Cs$_4$FeCu$_3$ReCl$_4$F$_{14}$ [P1] / ML-r2SCAN+U+rVV10 shifted to the HSE06 gap / refractive index n (λ → ∞) 1.79
NiH$_{10}$C$_6$Se$_6$N$_6$O$_6$ [P2$_1$/c] / ML-r2SCAN+rVV10 shifted to the HSE06 gap / refractive index n (λ → ∞) 1.98
Ba$_3$GeTe$_4$ [Pmn2$_1$] / ML-r2SCAN+rVV10 shifted to the HSE06 gap / refractive index n (λ → ∞) 2.57
NaMgAlH$_6$ [F-43m] / ML-r2SCAN shifted to the HSE06 gap / refractive index n (λ → ∞) 1.84
ordered Hf$_2$Al$_{0.25}$Ga$_{0.75}$BiAu$_2$ [I-42d] / ML-r2SCAN shifted to the HSE06 gap / refractive index n (λ → ∞) 4.49
K$_2$NaNpSe$_4$ [P2/m] / ML-r2SCAN+rVV10 shifted to the HSE06 gap / refractive index n (λ → ∞) 2.53
Ga$_2$Fe$_3$SiO$_9$ [C2/c] / ML-r2SCAN+U shifted to the HSE06 gap / refractive index n (λ → ∞) 2.03
ZnAl$_4$As$_4$Se [R3m] / ML-r2SCAN shifted to the HSE06 gap / refractive index n (λ → ∞) 2.77
Cs3Rb3H6PtRh2 [P21/c] / ML-r2SCAN shifted to the HSE06 gap + spin-orbit coupling / refractive index n (λ → ∞) 2.22
KLaSiS$_4$ [P2$_1$] / ML-r2SCAN shifted to the HSE06 gap / refractive index n (λ → ∞) 2.15
PbSeF$_6$ [P2$_1$/c] / ML-r2SCAN shifted to the HSE06 gap + spin-orbit coupling / refractive index n (λ → ∞) 1.71
I6K2RbTl3 [C2/m, #12] / ML-r2SCAN+rVV10 shifted to the HSE06 gap / refractive index n (λ → ∞) 2.00
SiB2CS2 [R3m] / ML-r2SCAN+rVV10 shifted to the HSE06 gap / refractive index n (λ → ∞) 2.62
KNa$_3$IrO$_4$ [P-1] / ML-r2SCAN shifted to the HSE06 gap / refractive index n (λ → ∞) 1.87
C$_{38}$H$_{30}$N$_2$O$_2$ [P-1] / ML-r2SCAN+rVV10 shifted to the HSE06 gap / refractive index n (λ → ∞) 1.87
O$_{24}$H$_{40}$As$_2$Si$_2$ [P-1] / ML-r2SCAN+rVV10 shifted to the HSE06 gap / refractive index n (λ → ∞) 1.516